Values estimated by a neural network for possibly hypothetical materials (not simulated directly).

Q: What does ML-r²SCAN give for Ni2In3 on InAlAs2(001)?
A: The interface energy is 0.89 J/m².

Q: What does ML-r²SCAN give for VSi2 on Ga2AsP(110)?
A: The interface energy is 1.60 J/m².